A fitted model's guesses for real and hypothetical materials (not first-principles results)

With ML-r2SCAN+U, we obtain for inverse spinel Ga2FeO4 [Imma, no. 74] (calculated at 300 K) a thermal diffusivity α (lattice only) of 6.6 mm²/s.